tetragonal C₂₆H₃₈N₆S₂ (P4₁) | ML-r²SCAN+rVV10 | valence-band hole effective mass: 12.8 m₀
trigonal Ca₂SnBr₆ (P3̄1m) | ML-r²SCAN+rVV10 | valence-band hole effective mass: 1.06 m₀
cubic Zr₃Pd₄Bi₄ (P4̄3m) | ML-DFT (r2SCAN) | valence-band hole effective mass: 0.64 m₀
cubic Mg₃Ag₂HgSe₃S₄ (P4̄3m) | ML-HSE06 with spin-orbit coupling where it matters, averaged at 300 K, over all directions | average hole effective mass (HSE06): 0.92 m₀
monoclinic Pt₃Mn(PuO₄)₄ (Pm) | ML-hybrid DFT (HSE06) | valence-band hole effective mass: 2.79 m₀
tetragonal Cs₂NbOCl₅ (I4mm) | ML-r²SCAN+rVV10 | valence-band hole effective mass: 2.73 m₀
Rb3TlSm2Te6 (C2/m) | ML-r²SCAN+rVV10 | valence-band hole effective mass: 0.84 m₀
triclinic K₂Co(SeO₄)₂·2H₂O (P1̄) | ML-r²SCAN+U | valence-band hole effective mass: 18.0 m₀